L12 HfIr₃(100) on a SnSe(010) (Cmcm) substrate / ML-r²SCAN+rVV10 (remark: this method failed a lab check) / separation work 2.54 J m-2
AuCu3-type TmIn₃(100) on an orthorhombic Ag₂SO₄(011) substrate / ML-r²SCAN+rVV10 (remark: this method failed a lab check) / separation work 1.80 J m-2
tetragonal AlInP₂(112) [zincblende (110)] on a cubic C(111) substrate / ML-r²SCAN+rVV10 (remark: this method failed a lab check) / separation work 3.53 J m-2
L10 MnPt(001) on a trigonal BaMg₂Bi₂(0001) substrate, fit 3 / ML-r²SCAN+rVV10 (remark: this method failed a lab check) / separation work 1.97 J m-2